Properties predicted by machine learning for real and hypothetical materials (not calculations).

Formula, Space group, Functional, Result
Ca1 Cu1 Ga1 Ni1, #160, ML-r2SCAN, reflectance (450 nm) 50.0 %
As6 Co3 Mn1 O24, #146, ML-r²SCAN+U, mean field temperature 56 K